Estimates for ideal, clean interfaces

With ML-r2SCAN+rVV10, we obtain for Ag(110) (Fm-3m) deposited on Ba2HfS4(110) (I4/mmm) (remark: this method failed a lab check: work of separation) a work of separation per unit area of 0.79 J m-2. Calculations on BaNbO3(111) (Pm-3m) deposited on NiSb(10-10) (P63/mmc) with ML-r2SCAN+rVV10 yield a work of separation per unit area of 1.94 J m-2. With ML-r2SCAN+rVV10, we obtain for Ho(10-11) (P63/mmc) deposited on WB2(0001) (P63/mmc) a work of separation per unit area of 3.93 J m-2. With ML-r2SCAN+rVV10, we obtain for Pd7Se4(010) (P21212) deposited on V(110) (Im-3m) a work of separation per unit area of 3.99 J m-2. Calculations on CuAu3(110) (Pm-3m) deposited on Pt2Si3(0001) (P63/mmc) with ML-r2SCAN+rVV10 yield a work of separation per unit area of 2.48 J m-2. Calculations on RuAl(110) bonded to ScN(001) with ML-r2SCAN+rVV10 (remark: this method failed its lab check) yield an interface separation energy of 1.77 J m-2. With ML-r2SCAN+rVV10, we obtain for Fm-3m Ca(100) on Pm-3m CoGa(110) a work of separation per unit area of 2.03 J m-2. Calculations on InTe(100) (Fm-3m) deposited on Ti4O5(001) (I4/m) with ML-r2SCAN+rVV10 yield a work of separation per unit area of 0.99 J m-2.